Estimated by a model fitted to DFT

surrogate HSE06 run on β-Ga2O3 (C2/m), complex of Zr replacing a Ga atom and an extra, interstitial Cu atom finished: complex binding energy with E_F at the conduction band's bottom = 0.88 eV
surrogate HSE06 run on HfO2, Fe_i in charge state +2, monoclinic finished: migration enthalpy = 3.43 eV
surrogate HSE06 run on cubic Y2O3, first-neighbour pair formed by a single H interstitial and one Zn atom in place of a host Y atom finished: fixed-charge binding energy (q = 0) = 0.91 eV
ML-HSE06 run on monoclinic ZrO2, interstitial C atom adjacent to a single W atom replacing Zr finished: binding energy (positive if they attract) (W_Zr(+1) + C_i(0) → W_Zr–C_i(+1)) = 1.28 eV
ML-HSE06 run on beta-Si₃N₄, substitutional As on the N site neighboring an interstitial vanadium atom finished: binding energy of the complex (neutral pair from neutral constituents, positive if bound) = 0.85 eV
surrogate HSE06 run on zinc-blende InP, As_In-S_P pair finished: binding energy (positive if they attract) (between neutral defects) = 0.71 eV
surrogate HSE06 run on BeO, Cr on interstitial sites, q = 0, wurtzite finished: energy barrier for diffusion (excluding formation) = 1.24 eV
ML-HSE06 run on α-quartz SiO2, Sc on Si's site next to interstitial Na finished: neutral binding energy = 7.32 eV